# ML estimates for real and hypothetical materials (not first-principles results)

ML-r2SCAN+rVV10 predicts that monoclinic Cs2O12W3Zr (space group #5) has a hole eff. mass of 4 m₀. ML-HSE06 predicts that the Li vacancy (VLi) in rhombohedral Li8O6Pb (space group #148) (remark: further charges may be stable) has an acceptor level (0/-) above E_v of 0.7 eV. ML-r2SCAN, quasi-harmonic to first order gives trigonal CuLa4Rh7 (space group #164) a direction-averaged linear expansion coefficient α_L(300 K) computed with the r2SCAN functional of 11 ppm/°C. ML-r2SCAN+rVV10 gives Cs2PuO2Br4 (space group C2/m) a conduction-band effective mass of 18 m₀. ML-r2SCAN with HSE06's shift predicts that a-Ge15Te33Se27S25 (remark: a learned potential made the glass; this method failed a lab check) has a predicted Tauc gap energy E_T of 1.1 eV. ML-r2SCAN+rVV10 with HSE06 band edges gives Cs2O(0001)/GaAs(110) a valence band offset of Cs2O with respect to GaAs of 0.7 eV. ML-r2SCAN+rVV10 predicts that a-(ZrO2)0.625(Ga2O3)0.25(TiO2)0.125 (remark: a learned potential made the glass) has an E of 126 GPa. ML-r2SCAN predicts that monoclinic NNbO11Si2Ti3 (space group #6) has a bulk elastic modulus of 160 GPa. an ML model of a dielectric-dependent hybrid with spin–orbit coupling gives β-Al0.5In0.5GaO3/β-Al0.25Ga1.75O3 on β-Ga2O3(−201) (remark: this method failed a lab check) a valence band offset of β-Al0.5In0.5GaO3 with respect to β-Al0.25Ga1.75O3 of 0.4 eV. ML-r2SCAN+rVV10 predicts that amorphous Si55Al33Y12 oxynitride with 22% N (remark: a learned potential made the glass) has a ρ of 3.1 g/cm3. ML-r2SCAN predicts that the (10-1) surface of Sr2Sc5O9 (space group C2/m) has a surface energy γ of 1.1 J/m². ML-r2SCAN+rVV10 gives SrAg2SnS4 (space group I222) a conduction-band effective mass of 0.3 m₀. ML-r2SCAN predicts that orthorhombic Cu2Ir (space group #63) has a formation energy per atom of 0.1 eV per atom. an ML model of the study of adsorption in HSE06 (starting from r2SCAN's structures) predicts that a (010) slab of orthorhombic GaNbZn2 (space group #63) has an adsorption energy E_ads of OH calculated with the HSE06 hybrid functional of -0.2 eV. ML-r2SCAN gives a (22-3) slab of monoclinic CrFe2Ni6 (space group #8) a surface energy γ of 2.3 J/m². ML-r2SCAN+rVV10 with HSE06 band edges predicts that RuAl(110) on LaInO3(001) (orthorhombic perovskite structure) has an n-SBH of 1.4 eV.